Formula & Space group & Method & Result \\
\hline
ZrSiSe/ZrNCl monolayer junction & - & ML-r²SCAN+rVV10 & ideal work of separation (unrelaxed) 0.23 J/m^2 \\
(10-11) Pd$_{5}$AuIn$_{3}$ surface & P6$_{3}$/mcm, hexagonal & ML-r²SCAN & work function 4.48 eV \\